{"formula": "Cu3 Sr1 Zn2", "sg": "Cmcm", "xc": "ML-DFT (r2SCAN)", "plasma frequency [eV]": 4.29}
{"formula": "As1 Cs1 Se3 Sn10 Te8", "sg": "P3m1", "xc": "ML-r²SCAN+rVV10", "formation energy [eV per atom]": -0.35}
{"formula": "Cd1 Pm1 Zn4", "sg": "F-43m", "case": "(210) surface plane", "xc": "ML-DFT (r2SCAN)", "surface energy [J/m²]": 1.10}
{"formula": "Hf3 Si1", "sg": "P4_2/n", "case": "(110) surface plane", "xc": "ML-DFT (r2SCAN)", "adsorption energy of H by r2SCAN [eV]": -1.15}
{"formula": "ZrSb2N2", "sg": "C2/m", "case": "(11-2) surface", "xc": "ML-DFT (r2SCAN)", "work function [eV]": 4.25}
{"formula": "Ag1 Dy1 O2", "sg": "R-3m", "case": "neutral Ag monovacancy (VAg), Ag-rich growth conditions", "xc": "ML-DFT (r2SCAN)", "formation energy [eV]": 1.98}
{"formula": "Mo", "case": "single hafnium impurity atom", "xc": "ML-DFT (r2SCAN)", "heat of solution from its element [eV]": -0.46}
{"formula": "Am1 As1 Ni1", "sg": "P-6m2", "xc": "ML-DFT (r2SCAN)", "shear modulus [GPa]": 46.8}
{"formula": "junction between Ba0.5Pb0.5Hf0.75Ti0.25O3 and SrZrxTi1−xO3 (x = 0.25) on SrZrO3(001)", "xc": "an ML model of a dielectric-dependent hybrid with spin–orbit coupling", "remark": "this method failed a lab check", "hole barrier from the first layer into the second [eV]": 0.29}
{"formula": "WN2H", "sg": "P3m1", "case": "(0001) surface", "xc": "ML-DFT (r2SCAN)", "work function [eV]": 2.39}
{"formula": "B10 O19 Si2", "sg": "Pm", "xc": "ML-r²SCAN, quasi-harmonic to first order", "mean linear thermal expansion at 300 K by r2SCAN [10⁻⁶/K]": 3.8}
{"formula": "Ga1 P1 S6 Sr2", "sg": "Pmmn", "case": "T/K = 300", "xc": "ML-DFT (r2SCAN)", "isotopically pure lattice thermal conductivity [W/(m K)]": 0.89}
{"formula": "VCoSi on an AlGaN2(0001) substrate", "xc": "ML-r²SCAN with HSE06 band edges", "remark": "this method failed a lab check", "electron barrier [eV]": 1.27}
{"formula": "SrPb4Se5", "sg": "P4/mmm", "case": "interstitial Pb", "xc": "ML-hybrid DFT (HSE06)", "remark": "further charges may be stable", "transition level above valence band (+1/0) [eV]": 0.90}
{"formula": "Ga1 La1 Zn11", "sg": "C2/m", "case": "(10-1) surface plane", "xc": "ML-DFT (r2SCAN)", "work function [eV]": 3.98}
{"formula": "Ca10In30Sn2Bi3", "sg": "Fm-3m", "xc": "ML-DFT (r2SCAN)", "formation energy [eV per atom]": -0.36}
{"formula": "R-3m MgAl2Se4(0001) on P212121 Rb2S5(001)", "xc": "ML-r²SCAN+rVV10 with HSE06 band edges", "valence offset (film less substrate) [eV]": -0.18}
{"formula": "amorphous Ge13As29Te38Se20", "xc": "ML-r²SCAN+D3", "remark": "a learned potential made the glass", "estimated gap without tail states [eV]": 1.20}
{"formula": "Co1 O6 Pa2", "sg": "P4_2/mnm", "case": "neutral O monovacancy (VO), O-rich growth conditions", "xc": "ML-r²SCAN+U", "formation energy [eV]": 6.00}
{"formula": "Al3 Pd2", "sg": "Immm", "case": "(100) surface plane", "xc": "ML-DFT (r2SCAN)", "surface energy [J/m²]": 1.38}
{"formula": "Al3 Lu1 O6", "sg": "P2_1/c", "xc": "ML-hybrid DFT (HSE06)", "estimated band gap [eV]": 6.73}
{"formula": "a-Hf2Nd2O7/4H-SiC insulator-semiconductor interface", "xc": "ML-r²SCAN with hybrid band edges", "remark": "a learned potential made the glass; this method failed a lab check; 4f levels left out", "electron barrier [eV]": 0.43}
{"formula": "film of crystalline TiV on a-HfO2", "xc": "ML-DFT (r2SCAN)", "remark": "a learned potential made the glass", "unrelaxed work of separation [J/m²]": 4.24}
{"formula": "Ni1 O4 Sc2", "sg": "Imma", "case": "(121) surface plane", "xc": "ML-DFT (r2SCAN)", "surface energy [J/m²]": 1.40}